Ge(SO3)2 (P21/c, monoclinic), nickel at an interstitial site, under the most favorable growth conditions for the defect | ML-r2SCAN with HSE06 band edges (remark: further charges may be stable) | formation energy ΔEf with the Fermi level at the center of the bandgap 1.8 eV
TiC on Ge(110) | ML-r2SCAN with HSE06 band edges (remark: this method failed a lab check) | n-SBH 0.5 eV
CdI2 (P-3m1) | ML-r2SCAN+rVV10 | estimated band-gap energy 2.7 eV
amorphous As55Al45 oxide | an ML model of a learned potential | volumetric mass density 3.3 g cm⁻³
KRb2Co2F7 (C2) | ML-r2SCAN+U | me* 24 mₑ
largely disordered AlHf on amorphous Al2O3 with 4.5 O/nm² between them | ML-r2SCAN (remark: a learned potential made the glass; this method failed a lab check) | WF_eff 3.5 eV
Ag2MgSiS4 (I-4, tetragonal) | ML-r2SCAN+rVV10 | isotopically pure average lattice thermal conductivity at 300 K (r2SCAN, BTE) 0.7 W/(m·K)
amorphous H45B14N26C15 at 2.002 g/cm³ | ML-r2SCAN+rVV10 (remark: a learned potential made the glass) | tensile modulus 129 GPa
RuSb contact to diamond (100) | ML-r2SCAN with HSE06 band edges (remark: this method failed a lab check) | n-SBH 4.5 eV
Al3Sc (111) on top of YOF (0001) (rhombohedral oxyfluoride type) | ML-r2SCAN+rVV10 with HSE06 band edges | n-SBH 2.3 eV
Ca (111) on top of TaN (10−11) (ε-TaN structure) | ML-r2SCAN+rVV10 (remark: this method failed a lab check) | work of separation 2.3 J/m²
monolayer ZrS3 on Ru(10-10) | ML-r2SCAN+rVV10 | rigid work of separation 4.4 J/m²